# Surrogate-model predictions for real and hypothetical materials (not first-principles results)

ML-HSE06 run on KCrP2O5S2 [C2], (20-1) surface, from the bulk band edges finished: ionisation energy = 7.14 eV
ML-HSE06 run on HgSe2 (31-2) surface [C2/m], from the bulk band edges finished: ionisation energy = 5.47 eV
ML-HSE06 run on ScAsS4 [P-1], (22-1) surface, from the bulk band edges finished: ionisation energy = 7.00 eV
ML-HSE06 run on Mg2SnO4 [Imma], (013) surface, from the bulk band edges finished: ionisation energy = 7.08 eV
ML-HSE06 run on SrNi2O4 [Pmna], (010) surface, from the bulk band edges finished: ionisation energy = 4.70 eV
ML-HSE06 run on Be4P2BrCl (102) surface [I-42m], from the bulk band edges finished: ionisation energy = 6.26 eV
ML-HSE06 run on lithium hydroxide (10-1) surface [P21/c], from the bulk band edges finished: ionisation energy = 6.60 eV
ML-HSE06 run on CuMo2O7 [P2/c], (001) surface, from the bulk band edges finished: ionisation energy = 9.49 eV
ML-r2SCAN+rVV10 run on Ra2P2S6 (01-12) surface [R-3m], from the bulk band edges finished: ionisation energy = 5.48 eV
ML-HSE06 run on MgMn4Si5O15 [P-1], (011) surface, from the bulk band edges finished: ionisation energy = 6.65 eV
ML-HSE06 run on MgYAgSe3 [Cmcm], (010) surface, from the bulk band edges finished: ionisation energy = 5.39 eV
ML-r2SCAN run on ZrO2 [Pbca], (010) surface, from the bulk band edges finished: ionisation energy = 7.86 eV
ML-r2SCAN+U run on Y2MnNiO6 (010) surface [P21/c], from the bulk band edges finished: ionisation energy = 6.25 eV
ML-r2SCAN+rVV10 run on Sr3Te2S (112) surface [Pmmm], from the bulk band edges finished: ionisation energy = 4.52 eV
ML-r2SCAN run on Pb2IF3 (172) surface [Cmcm], from the bulk band edges finished: ionisation energy = 6.26 eV
ML-r2SCAN+rVV10 run on α-PbO2-type calcium chloride (111) surface, from the bulk band edges finished: ionisation energy = 8.06 eV